# Learned estimates of DFT results for real and hypothetical materials (not first-principles results)

When USeO4 in #11 is calculated with ML-hybrid DFT (HSE06), the ion-clamped dielectric constant is 3.96. When MgIr3O6 in #4 is calculated with ML-DFT (r2SCAN), the estimated band gap is 0.00 eV. When CaZnOSe in P63mc is calculated with ML-DFT (r2SCAN), the mean linear CTE at 300 K is 11.3 ppm/°C. We ran ML-DFT (r2SCAN) on BaAs6Ir2Pd3 in #99 and found that its bulk modulus B is 119 GPa. When CuAl5Se8 in C2 is calculated with ML-r2SCAN+rVV10, the estimated band gap is 1.57 eV. We ran ML-r2SCAN+rVV10 on ML BiOI contacted by Re (10-10) and found that its work of adhesion W_adh for rigid separation is 0.81 J/m². When Zr on Bi's site in Bi2O3 in P21/c (in the growth that favours it most) is calculated with ML-r2SCAN with HSE06 band edges (remark: further charges may be stable), the formation energy ΔEf with the Fermi level at the center of the bandgap is 0.85 eV. When Cu2NbS4 in #111 is calculated with ML-r2SCAN+rVV10, the ωp is 1.66 eV.